About these data: all values are estimated by a machine-learned model of the named method and are neither calculated nor measured. Some random noise has been added.

[ML-estimated HSE06] The pair binding strength (energy by which the neutral pair lies below its separate neutral constituents) for a single Ag adatom and the Hf-on-W substitution side by side in monolayer WS2 is about 2.5 eV.
Evaluating the binding energy (cost of moving the two defects far apart, all species neutral) for the product of a single Cl interstitial falling into a vacancy left by a missing Ga atom in GaAs (F-43m) with ML-estimated HSE06 gives about 2.3 eV.
System: the Al vacancy immediately neighbouring B substituting for Al in zinc-blende AlAs; functional: ML-estimated HSE06; binding energy (separated minus paired, all defects neutral): 0.0 eV.
For the complex binding energy (sum of the two neutral formation energies minus that of the neutral pair) of substitutional As on the O site in the first coordination shell of Li at an interstitial site in SiO2 (P3221), ML-estimated HSE06 yields 3.46 eV.
